Machine-learning estimates, not calculations

Within estimated r²SCAN+rVV10, a TiRu(110)/SiGe(110) stack (remark: this method failed a lab check: work of separation) is found to have an ideal work of separation (W_sep) of 3.72 J m⁻².